cesium sodium selenide (CsNaSe) [P4/nmm, no. 129], cesium vacancy
functional: ML-HSE06
remark: further charges may be stable
(0/-1) CTL above the VBM: 0.46 eV

magnesium beryllium tin phosphide (MgBeSn₂P₄) [I4̄, no. 82], silicon-on-phosphorus substitution
functional: ML-HSE06
remark: further charges may be stable
(0/-1) CTL above the VBM: 0.66 eV

rock salt AlN, titanium-on-aluminum substitution
functional: ML-HSE06
remark: further charges may be stable
(0/-1) CTL above the VBM: 3.99 eV

yttrium manganese aluminum sulfide (Y₃MnAlS₇) [P6₃, no. 173], fluorine-on-sulfur substitution
functional: ML-HSE06
remark: further charges may be stable
(0/-1) CTL above the VBM: 2.79 eV

Cu₂GeS₂Se₂Zn [Pmn2₁, no. 31], boron-on-germanium substitution
functional: ML-r2SCAN with HSE06 band edges
remark: further charges may be stable
(0/-1) CTL above the VBM: 0.04 eV

CdCu₂S₂SiTe₂ [Fmm2, no. 42], technetium-on-tellurium substitution
functional: ML-r2SCAN with HSE06 band edges
remark: further charges may be stable
(0/-1) CTL above the VBM: 0.69 eV

silver aluminum sulfide (AgAlS₂) [I4̄2d, no. 122], interstitial sulfur
functional: ML-r2SCAN+rVV10 with HSE06 band edges
remark: further charges may be stable
(0/-1) CTL above the VBM: 2.14 eV

Cu2CdSiS4 [Pmn21], N on S's site
functional: ML-DD-RSH-CAM
remark: further charges may be stable
(0/-1) CTL above the VBM: 1.53 eV